# Surrogate-model predictions

[ML-r2SCAN+rVV10] amorphous Al0.63La0.25W0.12O1.68 (remark: a learned potential made the glass): Young's modulus = 100 GPa
[ML-r2SCAN+rVV10] amorphous Ti0.46Si0.42Ge0.12O2 (remark: a learned potential made the glass): Young's modulus = 70 GPa
[ML-r2SCAN+rVV10] amorphous C58H42 at 2.213 g/cm³ (remark: a learned potential made the glass): Young's modulus = 261 GPa
[ML-r2SCAN+rVV10] amorphous Y49Hf37Al14 oxide (remark: a learned potential made the glass): Young's modulus = 129 GPa
[ML-r2SCAN+rVV10] amorphous Ge51Sn4Te45 (remark: a learned potential made the glass): Young's modulus = 33.6 GPa
[ML-r2SCAN+rVV10] amorphous Hf40Ta31Si29 oxynitride with 14% N (remark: a learned potential made the glass): Young's modulus = 114 GPa
[ML-r2SCAN+rVV10] amorphous Ti84Sb13Zr3 oxide (remark: a learned potential made the glass): Young's modulus = 118 GPa
[ML-r2SCAN+rVV10] amorphous As10Ge14Te76 (remark: a learned potential made the glass): Young's modulus = 19.2 GPa
[ML-r²SCAN] amorphous Co84Hf6Mo5B5 (remark: a learned potential made the glass; the modulus is about 15% above a fully relaxed glass's): Young's modulus = 156 GPa
[ML-r2SCAN+rVV10] amorphous In44Sn31Zn25 oxide (remark: a learned potential made the glass): Young's modulus = 112 GPa
[ML-r2SCAN+rVV10] amorphous La0.78Hf0.14Zr0.08OxNy (N/(N+O) = 0.53) (remark: a learned potential made the glass): Young's modulus = 77 GPa
[ML-r2SCAN+rVV10] amorphous Si47La30Zr23 oxynitride with 12% N (remark: a learned potential made the glass): Young's modulus = 92 GPa
[ML-r2SCAN+rVV10] glassy SiO2–La2O3 (92.5 mol% SiO2, 7.5 mol% La2O3) (remark: a learned potential made the glass): Young's modulus = 64 GPa
[ML-r2SCAN+rVV10] amorphous La0.68Al0.17Hf0.08Y0.07OxNy (N/(N+O) = 0.59) (remark: a learned potential made the glass): Young's modulus = 81 GPa
[ML-r2SCAN+rVV10] amorphous Si0.45P0.35Ti0.2O2.175 (remark: a learned potential made the glass): Young's modulus = 62 GPa
[ML-r2SCAN+rVV10] amorphous Y0.42Al0.34Hf0.14Ta0.1O1.67 (remark: a learned potential made the glass): Young's modulus = 126 GPa
[ML-r2SCAN+rVV10] amorphous ZrOxNy (N/(N+O) = 0.31) (remark: a learned potential made the glass): Young's modulus = 150 GPa
[ML-r2SCAN+rVV10] amorphous Ga14Ag9Se77 (remark: a learned potential made the glass): Young's modulus = 22.2 GPa
[ML-r2SCAN+rVV10] amorphous La0.79B0.13Al0.08O1.5 (remark: a learned potential made the glass): Young's modulus = 79 GPa
[ML-r²SCAN] amorphous B9Ni70P21 (remark: a learned potential made the glass; the modulus is about 15% above a fully relaxed glass's): Young's modulus = 126 GPa
[ML-r2SCAN+rVV10] amorphous As40Nb33Pb27 (remark: a learned potential made the glass): Young's modulus = 50.7 GPa
[ML-r2SCAN+rVV10] amorphous Zr52Ga34Ti14 oxide (remark: a learned potential made the glass): Young's modulus = 128 GPa
[ML-r2SCAN+rVV10] amorphous In14Ta19Te67 (remark: a learned potential made the glass): Young's modulus = 27.6 GPa
[ML-r2SCAN+rVV10] amorphous B48Te52 (remark: a learned potential made the glass): Young's modulus = 39.6 GPa
[ML-r2SCAN+rVV10] amorphous N41Y45H14 at 2.957 g/cm³ (remark: a learned potential made the glass): Young's modulus = 161 GPa
[ML-r2SCAN+rVV10] amorphous Si0.58Ti0.42OxNy (N/(N+O) = 0.09) (remark: a learned potential made the glass): Young's modulus = 84 GPa
[ML-r2SCAN+rVV10] amorphous Si0.48Al0.37B0.15O1.74 (remark: a learned potential made the glass): Young's modulus = 73 GPa
[ML-r2SCAN+rVV10] amorphous Hf0.54Al0.32Si0.14OxNy (N/(N+O) = 0.25) (remark: a learned potential made the glass): Young's modulus = 155 GPa
[ML-r2SCAN+rVV10] amorphous Al0.59La0.24Ta0.13Hf0.04OxNy (N/(N+O) = 0.27) (remark: a learned potential made the glass): Young's modulus = 123 GPa
[ML-r2SCAN+rVV10] amorphous Li0.8Si0.2 (mass density 1.759 g cm⁻³) (remark: a learned potential made the glass): Young's modulus = 35.1 GPa
[ML-r2SCAN+rVV10] amorphous Si31Ge12Sc57 (remark: a learned potential made the glass): Young's modulus = 99 GPa
[ML-r2SCAN+rVV10] amorphous Sn44W31Ga25 oxide (remark: a learned potential made the glass): Young's modulus = 82 GPa